Rough figures, taken from calculations and perturbed at random.

Within approximate r²SCAN, the migration barrier (along [0 1 0]) for interstitial Zr diffusion in ordered crystalline InGaZnO₄ (net charge +4) (remark: In r2SCAN a form with the displaced host atom further from the guest, or the host further rearranged, lies up to 0.9 eV below the lowest compact form) comes to 1.35 eV.
The approximate HSE prediction for the binding energy (positive if they attract) (between neutral defects) of the vacancy–S complex (V_O–S_O) in beta-Ga₂O₃ is 0.08 eV.
For the vacancy–Re complex (V_Mo–Re_Mo) in 2H-MoS₂ (remark: the donor level of Re_Mo is probably too deep), the approximate HSE binding energy (positive if they attract) (between neutral defects) is 1.17 eV.
The approximate r²SCAN functional places the segregation energy per defect for Mo Σ3(112) GB + C (interstitial, site 2) at about -1.28 eV.
The approximate HSE06 + spin-orbit coupling functional places the electron barrier from the first layer into the second for Al₀.₇₅Ga₀.₂₅As₀.₆₈₇₅Sb₀.₃₁₂₅/In₀.₄₃₇₅Ga₀.₅₆₂₅As, strained to GaAs (001) at -0.51 eV.
